Machine-learning estimates, not calculations

Formula	System	Theory	Charge-neutral pair binding energy [eV]
monoclinic HfO2	Sn_Hf-N_i complex	ML-estimated HSE06	0.17